ML-HSE06+D3 gives Ga₄GeP₂Te [I4̄] an estimated E_gap of 1.52 eV.
ML-r²SCAN gives Sr₆La₃Ga₂₆Pd₆ [P6/mmm] a formation energy from the elements of -0.63 eV atom⁻¹.
ML-r2SCAN with HSE06 band edges predicts that HfOs on Ge(110) (remark: this method failed a lab check) has a Schottky barrier Φ_n of 0.43 eV.
ML-r²SCAN predicts that MgPdGa₂ [P4/mmm] has an electrical resistivity at 300 K of 11.6 μΩ-cm.
ML-r2SCAN with HSE06 band edges gives a Ge dopant on a P site in B₄AsP₃ [Cmc2₁] (remark: further charges may be stable) a charge-state transition level (−/0) referenced to the VBM of 0.11 eV.
ML-HSE predicts that KVO₂ [C2/m] has an ion-clamped dielectric constant of 3.91.
ML-r2SCAN+rVV10 predicts that Na₄S₂SrAs₄(001) [Immm] has an E_vac − E_F of 2.46 eV.
ML-r2SCAN with HSE06 band edges gives NiB on Si(110), with segregated C (remark: this method failed a lab check) a Schottky barrier Φ_n of 0.57 eV.
ML-r²SCAN gives ScAg₂In₄ [I4/mmm] a K_0 of 72 GPa.
ML-r2SCAN+rVV10 on a learned potential's paths gives Ca migration by the vacancy mechanism in CaNi2Ga5 [Immm] (path: the easiest) an activation energy for migration of 2.30 eV.
ML-r²SCAN gives TaNb₂As [I4̄] a rigidity modulus of 78 GPa.
ML-r²SCAN predicts that Cr₁₂Si₂SnAs [P1] has a Drude plasma energy ħΩ_p of 1.30 eV.